Learned estimates of DFT results for real and hypothetical materials

Fe3Sn4 [Cmcm], neutral Fe vacancy, Fe-rich
functional: ML-r2SCAN
defect formation energy: 0.34 eV

Ni$_2$Ga$_2$Zn$_2$La$_2$N$_3$ [P4/nmm], neutral Ni vacancy (V$_{\mathrm{Ni}}$), Ni-rich
functional: ML-r2SCAN
defect formation energy: 0.88 eV

GaMgON [Pca2$_1$], neutral Ga vacancy (V$_{\mathrm{Ga}}$), Ga-rich
functional: ML-r2SCAN
defect formation energy: 7.59 eV

Na$_2$Te$_2$ [P6$_3$/mmc], neutral Na vacancy (V$_{\mathrm{Na}}$), Na-rich
functional: ML-r2SCAN+rVV10
defect formation energy: 2.42 eV

Ga$_4$RhCa [Pmma], neutral Ca vacancy (V$_{\mathrm{Ca}}$), Ca-rich
functional: ML-r2SCAN
defect formation energy: 2.72 eV

CuPt$_2$Ca$_2$ [C2/c], neutral Pt vacancy (V$_{\mathrm{Pt}}$), Pt-rich
functional: ML-r2SCAN
defect formation energy: 2.24 eV

Y$_5$Lu$_3$Te$_{12}$ [Ia$\bar{3}$d], neutral Lu vacancy (V$_{\mathrm{Lu}}$), Lu-rich
functional: ML-r2SCAN
defect formation energy: 5.49 eV

RuBiGaGdO$_8$ [Cm], neutral Ru vacancy (V$_{\mathrm{Ru}}$), Ru-rich
functional: ML-r2SCAN
defect formation energy: 7.52 eV

Rh$_2$Ga$_6$TaMg$_2$Ca [R3m], neutral Ga vacancy (V$_{\mathrm{Ga}}$), Ga-rich
functional: ML-r2SCAN
defect formation energy: 1.32 eV

AlGe [P6$_3$/mmc], neutral Ge vacancy (V$_{\mathrm{Ge}}$), Ge-rich
functional: ML-r2SCAN
defect formation energy: 1.06 eV

Sc$_{15}$P$_{12}$SeO$_2$ [Pmma], neutral Se vacancy (V$_{\mathrm{Se}}$), Se-rich
functional: ML-r2SCAN+D4
defect formation energy: 4.39 eV

Sr2YPbN [P4/mmm], neutral Sr vacancy, Sr-rich
functional: ML-r2SCAN
defect formation energy: 2.18 eV

pirquitasite (SnZnAg$_2$S$_4$) [I$\bar{4}$], neutral Sn vacancy (V$_{\mathrm{Sn}}$), Sn-rich
functional: ML-r2SCAN
defect formation energy: 4.18 eV

Al$_8$Cu$_4$Lu [I4/mmm], neutral Cu vacancy (V$_{\mathrm{Cu}}$), Cu-rich
functional: ML-r2SCAN
defect formation energy: 0.84 eV

Na2Ga [P43212], neutral Ga vacancy, Ga-rich
functional: ML-r2SCAN
defect formation energy: 0.99 eV

Au$_2$Ni$_4$FeZn [P4mm], neutral Fe vacancy (V$_{\mathrm{Fe}}$), Fe-rich
functional: ML-r2SCAN
defect formation energy: 1.42 eV